Tl2Cr3S6 [C2/m, #12] was studied in ML-r²SCAN, quasi-harmonic to first order, where its mean linear thermal expansion coefficient at 300 K from r2SCAN equals 15.8 ppm/K.

Mg2Rh2B [Immm, #71] was studied in ML-r2SCAN, where its average linear thermal expansion coefficient at 300 K equals 11.0 ppm/K.

Mn3Ga3Ir3Au20 [Imma, #74] was studied in ML-r2SCAN, where its average linear thermal expansion coefficient at 300 K equals 14.2 ppm/K.

Within ML-r2SCAN, Ca9Th3Ta2InN5 [P63mc, #186] is found to have an average linear thermal expansion coefficient at 300 K of 10.8 ppm/K.

Y8Mg2Al8Zn4Pt [Cccm, #66] was studied in ML-r²SCAN, quasi-harmonic to first order, where its mean linear thermal expansion coefficient at 300 K from r2SCAN equals 12.5 ppm/K.

NaMg4P3 [P4/mmm, #123] was studied in ML-r²SCAN, quasi-harmonic to first order, where its mean linear thermal expansion coefficient at 300 K from r2SCAN equals 18.8 ppm/K.

La5Mg8Ge8 [C2/m, #12] was studied in ML-r2SCAN, where its average linear thermal expansion coefficient at 300 K equals 13.6 ppm/K.

PrTa2VGe2B [R-3m, #166] was studied in ML-r2SCAN, where its average linear thermal expansion coefficient at 300 K equals 7.2 ppm/K.

Sc3As [P42/n, #86] was studied in ML-r²SCAN, quasi-harmonic to first order, where its mean linear thermal expansion coefficient at 300 K from r2SCAN equals 11.0 ppm/K.

Al8C3N4 [R-3m, #166] was studied in ML-r2SCAN, where its average linear thermal expansion coefficient at 300 K equals 4.3 ppm/K.

Sc5CdAg2GeTe10 [I-42m, #121] was studied in ML-r²SCAN+rVV10, where its average linear thermal expansion coefficient at 300 K equals 10.3 ppm/K.

Ca2Mg3O5 [P63/mmc, #194] was studied in ML-r2SCAN, where its average linear thermal expansion coefficient at 300 K equals 11.3 ppm/K.

FeSi2Mo2Ir [C2/m] was studied in ML-r2SCAN, where its average linear thermal expansion coefficient at 300 K equals 7.0 ppm/K.

Within ML-r²SCAN, quasi-harmonic to first order, Te7Pd8Pt8 [Amm2, #38] is found to have a mean linear thermal expansion coefficient at 300 K from r2SCAN of 10.5 ppm/K.

Within ML-r²SCAN+rVV10, ordered CdS0.25Se0.75 [R3m, #160] is found to have an average linear thermal expansion coefficient at 300 K of 3.5 ppm/K.

ScZrLa2 [P4/mmm, #123] was studied in ML-r²SCAN, quasi-harmonic to first order, where its mean linear thermal expansion coefficient at 300 K from r2SCAN equals 10.4 ppm/K.